# Learned estimates of DFT results for known or invented materials (not simulated directly)

Calculations on Co10Ni5Rh2Zn3 (Pmm2, No. 25) with ML-r2SCAN meta-GGA yield a magnetisation of 1.160 T.
Calculations on a TiSi2(010) [Cmcm]/cubic BaF2(111) stack with ML-r2SCAN+rVV10 yield an interface dipole of 1.85 eV.